Estimated by a model fitted to DFT

ML-estimated r2SCAN+rVV10 gives rhombohedral TlBiS2(10-14) with a rhombohedral ScBO3(10-14) overlayer a work of separation of 0.5 J/m².

ML-estimated r2SCAN+rVV10 predicts that cubic YSb(100) with a cubic RhSi(100) overlayer has a work of separation of 1.6 J/m².

ML-estimated r2SCAN+rVV10 predicts that L12 VRh3(100) with a hexagonal Hf(0001) overlayer has a work of separation of 5.7 J/m².

ML-estimated r2SCAN+rVV10 predicts that tetragonal CaHCl(001) with a B2 TmTl(100) overlayer (remark: this method failed a lab check: work of separation) has a work of separation of 0.7 J/m².